Estimates, from a fitted model

Columns: ML-estimated melting point T_m [K]; ML-estimated enthalpy of formation [eV per atom]; ML-estimated modulus of elasticity [GPa]; ML-estimated atomic volume Ω [Å³/atom]; ML-estimated Debye temperature [kelvins]
Ca$_3$(TaO$_4$)$_2$ = 2100, -3.33, 160, 13.11, 428
bismuth tungsten oxide (Bi$_{10}$W$_3$O$_{24}$) = 1300, -1.61, 100, 14.49, 268
Ca$_{0.1}$Y$_{0.9}$Zn intermetallic = 1200, -0.42, 80, 23.4, 290
Nb$_5$Pb$_3$ intermetallic = 1700, -0.04, 130, 20.0, 227
BiRu intermetallic = 1300, 0.17, 130, 20.7, 200
La1.5Bi0.5S3 (C2/m) = 1700, -1.91, 80, 24.8, 261
Li$_3$SbO$_3$ = 1000, -1.97, 66, 12.36, 384
Na$_4$Cd$_2$Ge$_5$S$_{14}$ = 890, -0.78, 32, 23.8, 227
tin indium copper telluride (SnInCuTe$_4$) = 910, -0.29, 42, 31.7, 177
K$_9$Ba$_4$Cu$_3$H$_6$I$_{17}$ = 740, -1.33, 20, 34.3, 135
K0.5Cs0.5Cl (Fm-3m) = 940, -2.27, 21, 35.3, 172
GeLi2S3 = 1000, -1.04, 44, 20.2, 335
potassium calcium chloride (KCaCl$_3$) = 970, -2.60, 31, 28.6, 253
Ge$_2$BiS$_2$I$_3$ = 680, -0.36, 26, 31.7, 144
Ru7Ge3 = 1700, -0.12, 240, 13.84, 365
Lu57Fe13 = 1400, -0.10, 80, 25.1, 197
BaCa$_2$Nb$_2$As$_2$O$_{13}$ = 1600, -2.67, 110, 14.16, 397
Ir0.65Mn0.35O2 = 1800, -1.18, 260, 10.17, 482
La$_{26}$Be$_9$Pt$_8$ intermetallic = 1200, -0.54, 50, 27.5, 165
yttrium scandium gallium sulfide (Y$_3$ScGa$_2$S$_9$) = 1400, -1.86, 80, 21.7, 323
AlSn4 = 550, -0.05, 52, 25.2, 202
orthorhombic CsGa$_2$ intermetallic (Imma, orthorhombic) = 820, -0.23, 37, 30.6, 185
barium zirconium manganese oxide (Ba$_3$ZrMn$_2$O$_9$) = 2000, -2.92, 190, 13.47, 457
BaZnAg2Au2F12 = 780, -1.91, 37, 15.36, 188
C$_{14}$H$_{20}$MgF$_{12}$Cs$_2$O$_2$ = 390, -0.94, 13, 11.24, 224
Y$_{0.998}$Pr$_{0.002}$ intermetallic = 1800, -0.09, 63, 33.4, 244
AsF$_3$ = 300, -2.19, 17, 16.48, 186
Be17Hf2 = 2100, -0.22, 300, 9.37, 784
TiGd$_2$Sn intermetallic = 1700, -0.58, 80, 26.0, 225
Pb$_2$ZnSi$_2$O$_7$ = 1300, -2.27, 90, 14.23, 333
cesium gold antimonide (Cs$_3$Au$_3$Sb$_2$) = 910, -0.46, 20, 35.9, 109
BrCl$_3$F$_{14}$ = 200, -0.76, 13, 15.83, 171